Neural-network predictions for possibly hypothetical materials (not calculations).

- non-crystalline Ti0.33Ta0.26Mg0.22Hf0.19O1.91: ML-r2SCAN with HSE06's shift (remark: a learned potential made the glass; this method failed a lab check) predicted optical band gap E_g from the Tauc plot 4.37 eV